Properties predicted by machine learning for possibly hypothetical materials (not calculations):

Calculations on tetragonal strontium manganese ruthenium phosphide SrMnRuP2 (I-4m2) with ML-r2SCAN yield a heat of formation of -0.94 eV per atom.